{"formula": "oxygen in silver at 600 K", "xc": "ML-r2SCAN", "free energy of segregation to grain boundaries [eV]": -0.4}
{"formula": "triclinic yttrium niobium tungsten oxide Y36NbW5O72", "sg": "P-1", "xc": "ML-PBEsol", "shear modulus [GPa]": 69}
{"formula": "monoclinic Ca2Ge3O8", "sg": "C2/m", "case": "N-on-O substitution", "xc": "ML-HSE06", "remark": "further charges may be stable", "transition level above valence band (0/-1) [eV]": 2.0}
{"formula": "tetragonal Pd2AgIn2Al14Sc2", "sg": "I-4m2", "xc": "ML-r2SCAN", "shear modulus [GPa]": 52}
{"formula": "Ta-Ti-Ni glass (26 at.% Ti and 14 at.% Ni, balance Ta)", "xc": "ML-r2SCAN", "remark": "a learned potential made the glass", "density [g/cm³]": 12.7}
{"formula": "Hf3Zn on amorphous SiO2", "xc": "ML-r2SCAN", "remark": "a learned potential made the glass", "unrelaxed work of separation [J/m²]": 2.4}
{"formula": "monoclinic BaGeAs2O8", "sg": "C2/m", "case": "interstitial Ba, growth conditions giving the lowest defect formation energy", "xc": "ML-r2SCAN with HSE06 band edges", "remark": "further charges may be stable", "formation energy with Fermi level in mid gap [eV]": 2.8}
{"formula": "hexagonal Hf", "sg": "P63/mmc", "case": "Ti in dilute solid solution", "xc": "ML-r2SCAN", "heat of solution from its element [eV]": 0.2}
{"formula": "BeMo on amorphous ZrO2", "xc": "ML-r2SCAN", "remark": "a learned potential made the glass; this method failed a lab check", "effective work function [eV]": 3.9}
{"formula": "film of LaNi2 (100) [Fd-3m] on Fe3Al2Si4 (001) [Cmcm], lattice match 2", "xc": "ML-r2SCAN+rVV10", "remark": "this method failed a lab check", "work of separation [J/m²]": 3.6}
{"formula": "KH2C10O8S4", "sg": "P-1", "case": "(100) surface", "xc": "ML-r2SCAN", "surface energy [J/m2]": 0.1}
{"formula": "amorphous Nb-Al-Ti-O (cation ratio Nb:Al:Ti = 47:39:14)", "xc": "ML-r2SCAN+rVV10", "remark": "a learned potential made the glass", "density [g/cm³]": 4.0}
{"formula": "monoclinic intermetallic Mg8Al", "sg": "C2/m", "case": "(100) slab", "xc": "ML-r2SCAN+rVV10", "work function [eV]": 3.7}
{"formula": "amorphous Te-As-Ge-Se (29 at.% As, 14 at.% Ge and 12 at.% Se, balance Te)", "xc": "ML-HSE06", "remark": "a learned potential made the glass", "estimated gap without tail states [eV]": 1.5}
{"formula": "film of sodium bromide (100) [Fm-3m] on germanium selenide (001) [Pnma]", "xc": "ML-r2SCAN+rVV10", "remark": "this method failed a lab check", "work of separation [J/m²]": 0.2}
{"formula": "ErPO4", "sg": "I41/amd", "xc": "ML-HSE06", "electronic permittivity": 3.0}
{"formula": "P3121 IrGe4(0001) on Cmc21 Si2N2O(100)", "xc": "ML-r2SCAN+rVV10 with HSE06 band edges", "remark": "this method failed a lab check", "electron barrier [eV]": 4.1}
{"formula": "triclinic WAs2Se", "sg": "P-1", "case": "(101) slab", "xc": "ML-r2SCAN+rVV10", "surface energy [J/m2]": 0.6}
{"formula": "tetragonal Sr2Rb2OSe2", "sg": "I4/mmm", "xc": "ML-GW (G0W0@HSE06)", "estimated band gap [eV]": 4.3}
{"formula": "cubic cesium plutonium bromide Cs2PuBr6", "sg": "Fm-3m", "xc": "ML-r2SCAN+U+rVV10", "mean electron mass [m_e]": 9}
{"formula": "rhombohedral Na2HfO6H6", "sg": "R-3", "xc": "ML-HSE06", "estimated band gap [eV]": 6.5}
{"formula": "TiAl(101) on SiO2(111) (α-cristobalite structure)", "xc": "ML-r2SCAN+rVV10", "remark": "this method failed a lab check", "work of separation [J/m²]": 1.1}
{"formula": "triclinic magnesium iron oxide Mg2FeO3", "sg": "P-1", "xc": "ML-HSE06, on the structure from r2SCAN+U", "electronic permittivity": 3.6}
{"formula": "monoclinic strontium magnesium zinc antimonide Sr6Mg3Zn3Sb8", "sg": "C2/c", "case": "vacancy-mediated Zn self-diffusion, ion charge: 2, path: the easiest", "xc": "ML-HSE06 on a learned potential's paths", "migration barrier [eV]": 1.3}
{"formula": "orthorhombic Fe3Ga2AlY3S12", "sg": "Pccm", "xc": "ML-r2SCAN", "remark": "without LO-TO splitting", "top optical phonon [cm-1]": 440}
{"formula": "InSb/Hg0.5Cd0.5Se0.0625Te0.9375 on CdTe(001)", "xc": "ML-HSE06 + spin-orbit coupling", "remark": "this method failed a lab check", "electron barrier from the first layer into the second [eV]": -0.1}
{"formula": "tetragonal rhodium selenide Rh4Se", "sg": "P-421c", "xc": "ML-r2SCAN", "mean linear thermal expansion at 300 K [ppm/K]": 11}
{"formula": "monoclinic calcium lutetium silver telluride CaLuAgTe3", "sg": "P21/m", "xc": "ML-r2SCAN+rVV10", "shear modulus [GPa]": 20}
{"formula": "La3TaO7 (110) [Cmcm]/indium monoselenide (0001) [R3m]", "xc": "ML-r2SCAN+rVV10 with HSE06 band edges", "valence offset (film less substrate) [eV]": -0.2}
{"formula": "orthorhombic intermetallic ScHfZn4", "sg": "Pmmm", "xc": "ML-r2SCAN", "energy of formation [eV/atom]": -0.3}
{"formula": "trigonal Mo2V5Na5Se3O25", "sg": "P3121", "xc": "ML-r2SCAN", "hole mass [m_e]": 14}
{"formula": "tetragonal BPO4", "sg": "I-4", "case": "Ru-on-B substitution", "xc": "ML-HSE06", "remark": "further charges may be stable", "transition level above valence band (+1/0) [eV]": 3.5}